| formula | symmetry | method | remark | estimated band-gap energy (incl. SOC) [eV] |
|---|---|---|---|---|
| hexagonal CrRu3 intermetallic | No. 194 | ML-DFT-r2SCAN | - | 0.00 |
| orthorhombic barium dysprosium manganese oxide (BaDy2MnO5) | No. 62 | ML-r²SCAN+U | 4f levels left out | 2.40 |